Calculated results with some random noise added

GaP, germanium diffusing interstitially, q = +2 by approximate r2SCAN meta-GGA -> migration barrier for 3D diffusion 1.15 eV
bulk 2H-MoS₂, tin diffusing interstitially, q = 0, unpaired electrons: 2 by approximate r2SCAN meta-GGA (remark: r2SCAN's barrier changed by -0.24 eV from the smaller supercell to the larger, so it may not be converged in the cell's size; In r2SCAN, at the lowest form, 2.0 electrons are in levels that lie above the host's conduction edge or under 0.15 eV below it, so they may be the host's, and the defect may not hold this charge there; In r2SCAN, at the highest saddle, 1.0 electrons are in levels that lie above the host's conduction edge or under 0.15 eV below it, so they may be the host's, and the defect may not hold this charge there; If the spin changes on the way, to 0 unpaired electrons, the barrier in r2SCAN could be as low as 0.82 eV) -> energy barrier for migration within the (0 0 1) plane 0.76 eV
TiO2 (P42/mnm), Cr migration by the interstitial mechanism, rutile, charge +3, unpaired electrons: 3 by approximate HSE06 hybrid DFT (remark: By the program's test, r2SCAN's top is a crossing of two electronic states, and not a smooth saddle) -> [0 0 1] migration barrier 1.68 eV
zircon-type ZrSiO₄, gallium diffusing interstitially, q = +1 by approximate HSE06 hybrid DFT -> [0 0 1] migration barrier 0.64 eV
bulk 2H-WS₂, carbon diffusing interstitially, q = 0 by approximate HSE06 hybrid DFT -> energy barrier for migration within the (0 0 1) plane 3.17 eV
α-quartz SiO₂, zinc diffusing interstitially, q = +2 by approximate r2SCAN meta-GGA -> [0 0 1] migration barrier 0.31 eV
diamond-cubic C, calcium diffusing interstitially, q = +2, unpaired electrons: 2 by approximate r2SCAN meta-GGA (remark: In r2SCAN a form with the displaced host atom further from the guest, or the host further rearranged, lies up to 0.6 eV below the lowest compact form; If the spin changes on the way, to 0 unpaired electrons, the barrier in r2SCAN could be as low as 2.29 eV, or lower if opposite spins part; If the spin changes on the way, to 0 unpaired electrons, the barrier in HSE06 could be as low as 2.50 eV, or lower if opposite spins part) -> migration barrier for 3D diffusion 1.85 eV
Ag, carbon diffusing interstitially by approximate r2SCAN meta-GGA -> migration barrier for 3D diffusion 0.42 eV
GeO2 (P3121), vanadium migration by the interstitial mechanism, α-quartz, charge +2, unpaired electrons: 3 by approximate HSE06 hybrid DFT -> [0 0 1] migration barrier 0.45 eV
InP (F-43m), Mn migration by the interstitial mechanism, zinc-blende, charge +2, unpaired electrons: 5 by approximate r2SCAN meta-GGA -> migration barrier for 3D diffusion 1.48 eV
corundum Al₂O₃, vacancy-assisted diffusion of substitutional magnesium on aluminum sites, q = -4 by approximate r2SCAN meta-GGA (remark: 1 of the search's elastic bands or relaxations gave no result, which could hide a lower path; The guest and the vacancy have formal charges of one sign, so they may repel, and be kept together only by the definition) -> energy barrier for migration within the (0 0 1) plane 2.43 eV
Rh (Fm-3m), Si migration by the vacancy mechanism, fcc, on Rh's site, paired with a vacancy of Rh by approximate r2SCAN meta-GGA -> migration barrier for 3D diffusion 0.79 eV
Sc2O3 (Ia-3), Zr migration by the vacancy mechanism, bixbyite, on Sc's site, paired with a vacancy of Sc, charge -2 by approximate r2SCAN meta-GGA -> migration barrier for 3D diffusion 2.61 eV
rhombohedral YOF, hydrogen diffusing interstitially, q = +1 by approximate r2SCAN meta-GGA -> energy barrier for migration within the (0 0 1) plane 0.46 eV
LaAlO3 (R-3c), Ga migration by the interstitial mechanism, rhombohedral, charge +1 by approximate HSE06 hybrid DFT -> migration barrier for 3D diffusion 0.63 eV
CdTe, phosphorus diffusing interstitially, q = -1 by approximate r2SCAN meta-GGA (remark: In r2SCAN, at the highest saddle, a mostly filled level lies 0.28 eV above the host's conduction edge, so with that method's gap the defect may not hold this charge there) -> migration barrier for 3D diffusion 0.96 eV
ordered crystalline ZnGaInO₄, vanadium diffusing interstitially, q = +4, unpaired electrons: 1 by approximate HSE06 hybrid DFT (remark: In r2SCAN a form with the displaced host atom further from the guest, or the host further rearranged, lies up to 0.4 eV below the lowest compact form) -> [0 1 0] migration barrier 1.48 eV
bixbyite Y₂O₃, sulfur diffusing interstitially, q = +2 by approximate HSE06 hybrid DFT -> migration barrier for 3D diffusion 1.06 eV
MgO, vacancy-assisted diffusion of substitutional chlorine on oxygen sites, q = +1 by approximate HSE06 hybrid DFT (remark: At the highest saddle the closed shell isn't the lowest electronic state) -> migration barrier for 3D diffusion 4.47 eV
Si, vacancy-assisted diffusion of substitutional bismuth on silicon sites, q = -1, unpaired electrons: 2 by approximate r2SCAN meta-GGA (remark: If the spin changes on the way, to 0 unpaired electrons, the barrier in r2SCAN could be as low as 1.65 eV; If the spin changes on the way, to 0 unpaired electrons, the barrier in HSE06 could be as low as 1.52 eV) -> migration barrier for 3D diffusion 1.96 eV
AlN, oxygen diffusing interstitially, q = -2 by approximate HSE06 hybrid DFT -> energy barrier for migration within the (0 0 1) plane 1.01 eV
polar orthorhombic HfO₂, arsenic diffusing interstitially, q = -1 by approximate HSE06 hybrid DFT -> [1 0 0] migration barrier 0.67 eV
hexagonal La₂O₃, bromine diffusing interstitially, q = +1 by approximate HSE06 hybrid DFT -> energy barrier for migration within the (0 0 1) plane 2.65 eV
tetragonal TiSrO₃, calcium diffusing interstitially, q = +2 by approximate r2SCAN meta-GGA -> migration barrier for 3D diffusion 1.02 eV
ZnO, helium diffusing interstitially, q = 0 by approximate HSE06 hybrid DFT -> [0 0 1] migration barrier 1.02 eV
tetragonal SnO, silicon diffusing interstitially, q = 0 by approximate r2SCAN meta-GGA (remark: In r2SCAN a form with the displaced host atom further from the guest, or the host further rearranged, lies up to 0.2 eV below the lowest compact form; In r2SCAN, at the lowest form, the triplet lies only +0.07 eV from the closed shell before it relaxes, and no path was calculated in it) -> energy barrier for migration within the (0 0 1) plane 2.43 eV
SnO2 (P42/mnm), Mn migration by the interstitial mechanism, rutile, charge +3, unpaired electrons: 4 by approximate r2SCAN meta-GGA -> [0 0 1] migration barrier 0.99 eV
bixbyite In₂O₃, cobalt diffusing interstitially, q = +2, unpaired electrons: 3 by approximate r2SCAN meta-GGA -> migration barrier for 3D diffusion 0.34 eV
WSe2 (P63/mmc), Ru migration by the interstitial mechanism, bulk 2H, charge 0, unpaired electrons: 2 by approximate r2SCAN meta-GGA -> energy barrier for migration within the (0 0 1) plane 1 eV
Ge, beryllium diffusing interstitially, q = +2 by approximate r2SCAN meta-GGA -> migration barrier for 3D diffusion 0.1 eV